Approximate values from a learned model for real and hypothetical materials.

Task: estimate the ML-DFT (r2SCAN) result for a (010)-oriented ZnNa2Te2 surface in Ibam, #72.
Answer: ionization potential 4.71 eV

Task: estimate the ML-r2SCAN+U result for a (010)-oriented BiYO5Sb surface in P-1, #2.
Answer: ionization potential 5.42 eV

Q: What does ML-DFT (r2SCAN) give for a (10-11)-oriented SnLu2O4 surface in R-3, #148?
A: The ionization potential is 4.67 eV.

Task: estimate the ML-DFT (r2SCAN) result for the (012) surface of DyNb6NO19 in Pmmm (remark: 4f levels left out).
Answer: ionization potential 7.27 eV

Q: What does ML-DFT (r2SCAN) give for a (1-12)-oriented TaCaYZnO6 surface in P-1, #2?
A: The ionization potential is 6.35 eV.

Task: estimate the ML-DFT (r2SCAN) result for a (221)-oriented Tl2NaAsF6 surface in Fm-3m, #225.
Answer: ionization potential 6.02 eV

Q: What does ML-DFT (r2SCAN) give for the (116) surface of Hf2(BO4)(PO4) in I-4m2?
A: The ionization potential is 7.46 eV.

Q: What does ML-DFT (r2SCAN) give for a (110)-oriented ScSr2TlO5 surface in Ima2, #46?
A: The ionization potential is 4.58 eV.

Task: estimate the ML-r2SCAN+rVV10 result for a (-111)-oriented AuAg24P7Te32 surface in P1, #1.
Answer: ionization potential 5.04 eV

Task: estimate the ML-DFT (r2SCAN) result for a (10-11)-oriented AgCa2O2I surface in R-3m, #166.
Answer: ionization potential 5.34 eV

Task: estimate the ML-DFT (r2SCAN) result for a (10-1)-oriented BiSrLiS3 surface in P2_1/m, #11.
Answer: ionization potential 4.74 eV

Q: What does ML-r2SCAN+rVV10 give for a (100)-oriented GaRb2F5 surface in P4/mmm, #123?
A: The ionization potential is 6.65 eV.

Q: What does ML-r2SCAN+rVV10 give for a (10-1)-oriented ZnGeS3 surface in P2_1/m, #11?
A: The ionization potential is 6.19 eV.

Q: What does ML-r2SCAN+rVV10 give for a (100)-oriented BiCdAgBaTe4 surface in I-4, #82?
A: The ionization potential is 5.16 eV.

Q: What does ML-r2SCAN+rVV10 give for a (1-10)-oriented Cu10Ga6Al4Te5S15 surface in P-1, #2?
A: The ionization potential is 5.22 eV.

Task: estimate the ML-DFT (r2SCAN) result for the (103) surface of NaBe2BO4 in I-42m.
Answer: ionization potential 5.54 eV